| Formula | Symmetry | Functional | Density ρ [g cm⁻³] |
|---|---|---|---|
| Li2CeSnS4 | P2/m | ML-r²SCAN | 3.92 |
| Ag4Sn3 | R-3m | ML-r²SCAN | 8.74 |
| Sr<sub>3</sub>Ca<sub>2</sub>Mg<sub>2</sub>ScIn | #3 | ML-r²SCAN | 2.74 |
| Ca<sub>2</sub>Ru<sub>3</sub>Ge | #62 | ML-r²SCAN | 6.56 |
| La<sub>5</sub>Ru<sub>19</sub>Sn<sub>12</sub> | #189 | ML-r²SCAN | 9.6 |
| W<sub>7</sub>O<sub>3</sub>N<sub>4</sub> | #160 | ML-r²SCAN | 15.0 |
| W<sub>14</sub>AgSb | #123 | ML-r²SCAN | 17.8 |
| In27Gd26I | F-43m | ML-PBEsol | 8.60 |
| Sc<sub>5</sub>IrSn<sub>4</sub> | #123 | ML-r²SCAN | 6.84 |
| Mg<sub>3</sub>Zn<sub>3</sub>Ni<sub>2</sub> | #176 | ML-r²SCAN | 5.39 |
| InZnPb | Fmm2 | ML-r²SCAN | 8.84 |
| Sr<sub>5</sub>La<sub>12</sub>ZnGaAu<sub>5</sub> | #65 | ML-r²SCAN | 6.50 |